Estimates for ideal, clean interfaces

## Zn(0001) deposited on rutile-structured ZnF₂(100)
ML-predicted r²SCAN+rVV10 results
remark: this method has passed no lab check, and failed one on pairs that react
work of separation: 0.32 J/m²